Ta48Ge15S in P1, neutral V_S, S-rich by ML-DFT (r2SCAN) => E_form 3.4 eV
Bi3TiN4 in R3, neutral N vacancy, N-rich by ML-DFT (r2SCAN) => E_form 0.2 eV
SrCaTeSe in Pnma, neutral V_Se, Se-rich by ML-r2SCAN+rVV10 => E_form 5.2 eV
ErAu6Mn6 in Immm, neutral V_Mn, Mn-rich by ML-DFT (r2SCAN) => E_form 1.2 eV
MoZr15O6N18 in R3, neutral V_N, N-rich by ML-DFT (r2SCAN) => E_form 1.6 eV
LuHfO3Br in P2_1/c, neutral V_Hf, Hf-rich by ML-DFT (r2SCAN) => E_form 15.5 eV
Lu2Zn6Th2O6Se7 in P-4m2, neutral V_O, O-rich by ML-DFT (r2SCAN) => E_form 7.0 eV
Mg2Au2Al3 in C2/m, neutral Au vacancy, Au-rich by ML-DFT (r2SCAN) => E_form 2.1 eV
BaCdSn in P6_3/mmc, neutral V_Ba, Ba-rich by ML-DFT (r2SCAN) => E_form 3.1 eV
TiCoGe in Pnma, neutral Ti vacancy, Ti-rich by ML-DFT (r2SCAN) => E_form 3.0 eV
Ba4HfN4 in P-1, neutral V_N, N-rich by ML-DFT (r2SCAN) => E_form 2.5 eV
Lu3FeSi3 in C2/m, neutral V_Lu, Lu-rich by ML-DFT (r2SCAN) => E_form 3.3 eV
BaSnSb2 in I4/mcm, neutral V_Sb, Sb-rich by ML-DFT (r2SCAN) => E_form 1.1 eV
Zr5Zn2C3 in R-3m, neutral V_Zr, Zr-rich by ML-DFT (r2SCAN) => E_form 4.5 eV
SrRu3Sn6 in Cmcm, neutral V_Ru, Ru-rich by ML-DFT (r2SCAN) => E_form 1.0 eV
Ag4Rh4O13 in F-43m, neutral V_O, O-rich by ML-DFT (r2SCAN) => E_form 0.3 eV